Machine-learning estimates, not calculations

* monoclinic LaVO₄(001) on a trigonal BaMg₂P₂(0001) substrate: surrogate r²SCAN+rVV10 work of separation per unit area 0.8 J/m²
* hexagonal TaSi₂(101̄0) on a monoclinic LuNbO₄(221̄) substrate: surrogate r²SCAN+rVV10 (remark: this method failed a lab check: work of separation) work of separation per unit area 1.6 J/m²